# A fitted model's guesses for possibly hypothetical materials

Calculations on the VIr3/AlGaN2(0001) interface with ML-r2SCAN with HSE06 band edges (remark: this method failed a lab check) yield an electron barrier of 2.3 eV. Calculations on the ReO3/O-terminated diamond(001) interface with ML-r2SCAN with HSE06 band edges (remark: this method failed a lab check) yield an electron barrier of 3.0 eV. With ML-r2SCAN with HSE06 band edges, we obtain for Ti3AlC2 on Si(110) (remark: this method failed a lab check) an electron barrier of 0.4 eV. With ML-r2SCAN with HSE06 band edges, we obtain for LaH2 on GaN(0001) (remark: this method failed a lab check) an electron barrier of 0.3 eV. Calculations on TiSi2 on ZnO(0001) with ML-r2SCAN with HSE06 band edges (remark: this method failed a lab check) yield an electron barrier of -0.8 eV. With ML-r2SCAN with HSE06 band edges, we obtain for HfRh on CdZnTe2(110) (remark: this method failed a lab check) an electron barrier of 0.4 eV. Calculations on the Ni2In/c-BN(110) interface with ML-r2SCAN with HSE06 band edges (remark: this method failed a lab check) yield an electron barrier of 2.7 eV. Calculations on the CuS/Si(001) interface, with interfacial N with ML-r2SCAN with HSE06 band edges (remark: this method failed a lab check) yield an electron barrier of 0.4 eV.